Surrogate-model predictions

At the ML-r2SCAN+rVV10 level, the ZnGa2S4 (100) [I-4]/MnS (100) [Fm-3m] interface shows an interfacial work of separation of 0.3 J/m2. At the ML-r2SCAN+rVV10 level, I41/amd Zr9S2(001) on Fm-3m ThSe(100) shows an interfacial work of separation of 1.9 J/m2. At the ML-r2SCAN+rVV10 level, the Hf2Ge (211) [I4/mcm]/ThP (100) [Fm-3m] interface shows an interfacial work of separation of 2 J/m2. At the ML-r2SCAN+rVV10 level, the TaGe2 (10-10) [P6_222]/HfZrO4 (001) [P2_1] [ferroelectric hafnia (100)] interface (remark: this method failed a lab check: work of separation) shows an interfacial work of separation of 1.6 J/m2. According to ML-r2SCAN+rVV10, the Fe3Al (100) [Fm-3m]/RhTe (10-10) [P6_3/mmc] interface has an interfacial work of separation of 2.4 J/m2. According to ML-r2SCAN+rVV10, the Au (110) [Fm-3m]/TiGa3 (001) [I4/mmm] interface has an interfacial work of separation of 2.7 J/m2. At the ML-r2SCAN+rVV10 level, the Te2SO7 (010) [Pmn2_1]/BeO (11-20) [P6_3mc] interface shows an interfacial work of separation of 0.3 J/m2. At the ML-r2SCAN+rVV10 level, the PdAs2 (110) [Pa-3]/PdSe2 (001) [Pbca] interface (remark: this method failed a lab check: work of separation) shows an interfacial work of separation of 0.6 J/m2. At the ML-r2SCAN+rVV10 level, P42/mnm SnO2(100) on R-3m CdCN2(11-20) shows an interfacial work of separation of 0.6 J/m2. According to ML-r2SCAN+rVV10, P63/mmc LaSeF(10-10) on P-1 Nb2Se9(010) has an interfacial work of separation of 0.5 J/m2. According to ML-r2SCAN+rVV10, the Ge2Sb2Te5 (0001) [P-3m1]/CaF2 (110) [Fm-3m] interface has an interfacial work of separation of 0.3 J/m2. At the ML-r2SCAN+rVV10 level, the TiIr3 (100) [Pm-3m]/Ca3Ti2O7 (100) [Cmc2_1] interface (remark: this method failed a lab check: work of separation) shows an interfacial work of separation of 2.3 J/m2. At the ML-r2SCAN+rVV10 level, the VRh3 (100) [Pm-3m]/LiF (100) [Fm-3m] interface (remark: this method failed a lab check: work of separation) shows an interfacial work of separation of 0.5 J/m2. At the ML-r2SCAN+rVV10 level, the Cu3Al (001) [Pmmn]/Ca2SnO4 (111) [Pbam] interface (remark: this method failed a lab check: work of separation) shows an interfacial work of separation of 1.8 J/m2. According to ML-r2SCAN+rVV10, Fm-3m LuS(100) on Fd-3m MgAl2O4(100) (remark: this method failed a lab check: work of separation) has an interfacial work of separation of 1.9 J/m2. According to ML-r2SCAN+rVV10, the MnAl (001) [P4/mmm]/LaPb3 (100) [Pm-3m] interface has an interfacial work of separation of 2 J/m2. At the ML-r2SCAN+rVV10 level, the Ti2O (01-11) [P-3m1]/RuAl2 (001) [Fddd] interface (remark: this method failed a lab check: work of separation) shows an interfacial work of separation of 3.2 J/m2. At the ML-r2SCAN+rVV10 level, Pm-3m Fe4N(111) on R-3m NaScO2(0001) (remark: this method failed a lab check: work of separation) shows an interfacial work of separation of 0.6 J/m2. According to ML-r2SCAN+rVV10, the NiSb (10-10) [P6_3/mmc]/Mg (0001) [P6_3/mmc] interface has an interfacial work of separation of 1.4 J/m2. According to ML-r2SCAN+rVV10, the KTaO3 (110) [Pm-3m]/ScAlN2 (010) [Pmc2_1] [wurtzite (10-10)] interface has an interfacial work of separation of 1.5 J/m2. According to ML-r2SCAN+rVV10, the VP (10-10) [P6_3/mmc]/Nd2O2Te (103) [I4/mmm] interface (remark: this method failed a lab check: work of separation) has an interfacial work of separation of 0.7 J/m2. At the ML-r2SCAN+rVV10 level, P6/mmm YCu5(10-10) on P4/mmm FePt(001) shows an interfacial work of separation of 3.5 J/m2. At the ML-r2SCAN+rVV10 level, P63/mmc Co(10-10) on Cmc21 K2Se3(010) (remark: this method failed a lab check: work of separation) shows an interfacial work of separation of 2 J/m2. At the ML-r2SCAN+rVV10 level, the CrO2 (100) [P4_2/mnm]/Ni3Se2 (01-12) [R32] interface shows an interfacial work of separation of 1.2 J/m2. At the ML-r2SCAN+rVV10 level, the Rb2PbCl6 (111) [Fm-3m]/CaCrO4 (100) [I4_1/amd] interface shows an interfacial work of separation of 0.4 J/m2. At the ML-r2SCAN+rVV10 level, the YZn (100) [Pm-3m]/Pb2ZrTiO6 (110) [I4mm] [perovskite (100)] interface (remark: this method failed a lab check: work of separation) shows an interfacial work of separation of 2.3 J/m2. At the ML-r2SCAN+rVV10 level, Pnma GdGaO3(100) on Fm-3m K2O(110) shows an interfacial work of separation of 1.4 J/m2. At the ML-r2SCAN+rVV10 level, the TiAlN2 (001) [P4/mmm] [rock salt (100)]/Ca (110) [Fm-3m] interface shows an interfacial work of separation of 0.8 J/m2. At the ML-r2SCAN+rVV10 level, the Cr5B3 (112) [I4/mcm]/Rb2HgO2 (101) [I4/mmm] interface (remark: this method failed a lab check: work of separation) shows an interfacial work of separation of 1.3 J/m2. At the ML-r2SCAN+rVV10 level, the Hf3Ge (110) [P4_2/n]/BiGaO3 (001) [Pcca] interface (remark: this method failed a lab check: work of separation) shows an interfacial work of separation of 3.5 J/m2. At the ML-r2SCAN+rVV10 level, P213 RuSi(100) on P-3m1 Nd2O3(0001) shows an interfacial work of separation of 1.5 J/m2. At the ML-r2SCAN+rVV10 level, the LaOCl (001) [P4/nmm]/NaCl (100) [Fm-3m] interface shows an interfacial work of separation of 0.4 J/m2.